cubic YHfRh2 [Fm-3m] | ML-r2SCAN | formation energy: -0.84 eV per atom